# Estimates from a network trained on simulations for possibly hypothetical materials (not first-principles results)

Q: What does ML-r2SCAN meta-GGA give for the (310) Nb₄TiSn₃ surface (No. 140)?
A: The work function is 4.10 eV.

Q: What does ML-HSE06 hybrid DFT give for a B atom occupying a Si lattice site in SrBaSi (No. 62) (remark: further charges may be stable)?
A: The transition level above valence band (0/-1) is 0.58 eV.

Task: estimate the ML-r2SCAN meta-GGA result for Mg10Al3Ga2Au (P4mm).
Answer: plasma frequency 5.41 eV

Q: What does ML-r2SCAN meta-GGA give for the (100) surface of TaGa2 (Cmmm)?
A: The work function is 4.26 eV.

Q: What does ML-r2SCAN meta-GGA give for amorphous Ge22In14Se21Te43 (remark: a learned potential made the glass)?
A: The static dielectric constant is 22.0.

Q: What does ML-HSE06 hybrid DFT give for an O atom occupying a S lattice site in HgPt₃₅S₃₆ (No. 47) (remark: further charges may be stable)?
A: The transition level above valence band (0/-1) is 1.46 eV.

Q: What does ML-r2SCAN meta-GGA give for Sr₃Ag₂₅Sn₂₁Pd₁₄ (No. 165)?
A: The plasma frequency is 3.94 eV.

Task: estimate the ML-r2SCAN meta-GGA result for TmCu₄Ag (No. 216).
Answer: plasma frequency 3.97 eV

Q: What does ML-RPBE give for the (0001) Pu₅Se₂Co₂ surface (No. 166)?
A: The adsorption energy of CO by RPBE is -1.32 eV.

Q: What does ML-r2SCAN+rVV10 give for Cs₄AuCl₃ (No. 40) (remark: without LO-TO splitting)?
A: The highest zone-center phonon is 163 cm⁻¹.

Q: What does ML-r2SCANh give for La₆Ge₂RuS₁₄ (No. 143)?
A: The formation energy is -1.87 eV per atom.

Q: What does ML-HSE06 on a learned potential's paths give for O migration by the vacancy mechanism in Li2Ni4O5 (P63mc) (charge: 2, path: the easiest)?
A: The migration barrier is 1.61 eV.

Q: What does ML-r2SCAN meta-GGA give for C₁₀H₁₀O₃ (No. 2)?
A: The electronic permittivity is 2.91.

Task: estimate the ML model of the study of adsorption in HSE06+D4 (starting from r2SCAN's structures) result for the (310) surface of Pd3ThS4 (Pm-3n).
Answer: adsorption energy of H by HSE06+D4 -0.20 eV

Q: What does ML-HSE06 with spin–orbit coupling give for the CdSe₀.₄₃₇₅S₀.₅₆₂₅/Cd₀.₃₁₂₅Hg₀.₆₈₇₅S interface, coherently strained to (110)-oriented ZnSe₀.₅₆₂₅Te₀.₄₃₇₅ (remark: this method failed a lab check)?
A: The hole barrier from the first layer into the second is -0.19 eV.

Q: What does ML-r2SCAN+rVV10 give for CsAuTeSe2 (P-1)?
A: The hole mass is 0.93 m_e.